Estimates for ideal, clean interfaces

With ML-estimated r2SCAN+rVV10, we obtain for a R3̄m MoB₂(101̄1)/Fm3̄m Pt(111) junction a W_sep of 4.75 J/m2. With ML-estimated r2SCAN+rVV10, we obtain for Fd-3m NdPt2(100) on I4/mmm TiGa3(101) a W_sep of 3.19 J/m2. Calculations on the Os(0001)/wolframite-structured ZnWO₄(010) interface with ML-estimated r2SCAN+rVV10 (remark: this method failed a lab check: a work of adhesion's change between two substrates) yield a W_sep of 1.25 J/m2. With ML-estimated r2SCAN+rVV10, we obtain for a Pm3̄m ZrIr₃(110)/I4/m Ti₄O₅(101) junction a W_sep of 5.64 J/m2. Calculations on a R3̄c Al₂O₃(0001)/F4̄3m CuI(111)A junction with ML-estimated r2SCAN+rVV10 yield a W_sep of 0.62 J/m2. With ML-estimated r2SCAN+rVV10, we obtain for an I4/mmm TiH₂(101)/F4̄3m SiC(111)A junction (remark: this method failed a lab check: work of separation) a W_sep of 3.07 J/m2. Calculations on the Co(0001)/fluorite-structured CoSi₂(111) interface with ML-estimated r2SCAN+rVV10 (remark: this method has passed no lab check, and failed one on pairs that react) yield a W_sep of 3.85 J/m2. Calculations on a P3₁21 Te(101̄0)/Fd3̄m Ca₂Ta₂O₇(100) junction with ML-estimated r2SCAN+rVV10 yield a W_sep of 0.29 J/m2. Calculations on a Fm3̄m Co₂MnGe(110)/Fm3̄m Al(111) junction with ML-estimated r2SCAN+rVV10 yield a W_sep of 3.38 J/m2. Calculations on a Pm3̄m VRh₃(100)/Cmcm Ta₃N₅(110) junction with ML-estimated r2SCAN+rVV10 (remark: this method failed a lab check: work of separation) yield a W_sep of 3.1 J/m2. With ML-estimated r2SCAN+rVV10, we obtain for an I4/m Ba₂CaWO₆(101)/Pnma LaYO₃(110) junction a W_sep of 2.08 J/m2. Calculations on a Pnma Sr₂Ge(001)/P6₃mc MgTe(112̄0) junction with ML-estimated r2SCAN+rVV10 yield a W_sep of 0.75 J/m2.